Machine-learning estimates, not calculations

ML-predicted r²SCAN+rVV10 gives the Cr(110)/monoclinic MoO<sub>2</sub>(100) interface a work of separation of 3.2 J/m².

ML-predicted r²SCAN+rVV10 gives the Ca<sub>3</sub>WO<sub>6</sub>(001)/Li<sub>2</sub>S(110) interface a work of separation of 1.2 J/m².

ML-predicted r²SCAN+rVV10 gives the Pb(111)/BaNbO<sub>3</sub>(100) interface a work of separation of 0.9 J/m².

ML-predicted r²SCAN+rVV10 predicts that the ZrPtGe(001)/NiSb(0001) interface has a work of separation of 4.1 J/m².

ML-predicted r²SCAN+rVV10 predicts that the hexagonal C(0001)/Zr(0001) interface has a work of separation of 1.5 J/m².

ML-predicted r²SCAN+rVV10 gives Pm-3m YZn(110) on R-3m KTbS2(0001) (remark: this method failed a lab check: work of separation) a work of separation of 0.4 J/m².

ML-predicted r²SCAN+rVV10 predicts that Rb₂PtCl₆(111) deposited on PbF₂(111) has a work of separation of 0.4 J/m².

ML-predicted r²SCAN+rVV10 gives Pnnm Pd2B(101) on P-3m1 TiTe2(0001) a work of separation of 0.9 J/m².

ML-predicted r²SCAN+rVV10 predicts that Fm-3m LuS(100) on R-3m CuCrO2(1-102) (remark: this method failed a lab check: work of separation) has a work of separation of 1.4 J/m².

ML-predicted r²SCAN+rVV10 predicts that the Ac(111)/Si(111) interface (remark: this method failed a lab check: work of separation) has a work of separation of 3.1 J/m².

ML-predicted r²SCAN+rVV10 gives CuPd(110) on SiC(10−10) (4H structure) (remark: this method failed its lab check) a work of separation of 3.1 J/m².

ML-predicted r²SCAN+rVV10 predicts that the LaB<sub>6</sub>(111)/Rh<sub>2</sub>P(111) interface has a work of separation of 2.1 J/m².